Q: What does ML-r2SCAN+rVV10 give for Mo2PSe3 (P31m)?
A: The mean linear CTE at 300 K is 8 10⁻⁶/K.

Q: What does ML-r2SCAN+rVV10 with HSE06 band edges give for a silver copper sulfide (110)/barium telluride (100) heterostructure?
A: The band offset VBM(AgCuS) − VBM(BaTe) is 0.5 eV.

Q: What does ML-DD-RSH-CAM give for a Zn-on-Te antisite (Zn_Te) in Ba2Zn2O2TeSe (P3m1) (remark: further charges may be stable)?
A: The (0/−) charge transition level above the VBM is 2.3 eV.

Q: What does ML-r2SCAN give for amorphous germanium-nitrogen-hydrogen (40 at.% Ge, 15 at.% N and 45 at.% H, 2.561 g/cm3) (remark: a learned potential made the glass)?
A: The static relative permittivity εr is 15.